ML-r²SCAN+rVV10 predicts that CaMg2N2(0001) on top of SrTe(100) has a potential step due to the interface dipole of -0.30 eV.
ML-r²SCAN+rVV10 gives perovskite CaSnO3(001) on top of Mg4Nb2O9(0001) a potential step due to the interface dipole of 1.23 eV.
ML-r²SCAN+rVV10 gives Fm-3m Ag(100) on P63/m Ca5P3O12F(10-11) a potential step due to the interface dipole of 0.99 eV.
ML-r²SCAN+rVV10 gives Pca21 HfO2(100) on I4/mmm Sr4P2O(001) a potential step due to the interface dipole of 1.63 eV.
ML-r²SCAN+rVV10 gives InSe(0001) (P6_3/mmc) on top of CuInSe2(110) a potential step due to the interface dipole of -0.05 eV.
ML-r²SCAN+rVV10 predicts that MgF2(101) on top of tetragonal ZrO2(001) has a potential step due to the interface dipole of -0.13 eV.
ML-r²SCAN+rVV10 predicts that P63/mmc Ti(10-10) on R-3m BaSiF6(11-20) has a potential step due to the interface dipole of 0.99 eV.
ML-r²SCAN+rVV10 gives BeTe(100) on top of La2Zr2O7(110) a potential step due to the interface dipole of 2.27 eV.
ML-r²SCAN+rVV10 predicts that R-3m BaTiF6(01-12) on I-42d CuInS2(101) has a potential step due to the interface dipole of -0.67 eV.
ML-r²SCAN+rVV10 predicts that HfS3(001) on top of SrMg2As2(0001) has a potential step due to the interface dipole of 0.79 eV.
ML-r²SCAN+rVV10 gives Ba2TiO4(001) on top of WSe2(0001) a potential step due to the interface dipole of -0.43 eV.
ML-r²SCAN+rVV10 gives F-43m GaP(110) on Ibam SiS2(100) a potential step due to the interface dipole of 0.25 eV.
ML-r²SCAN+rVV10 gives Ba2NF(10-14) on top of Ga2AsP(100) [zincblende (110)] a potential step due to the interface dipole of -2.79 eV.
ML-r²SCAN+rVV10 gives ZnSe2(100) on top of Cu2ZnSnSe4(100) a potential step due to the interface dipole of -0.04 eV.
ML-r²SCAN+rVV10 predicts that δ-NbN(100) on top of Cu2ZnSnS4(100) has a potential step due to the interface dipole of -2.26 eV.
ML-r²SCAN+rVV10 gives Pmmn CuTe(001) on Cmc21 Ge2ON2(110) a potential step due to the interface dipole of -1.06 eV.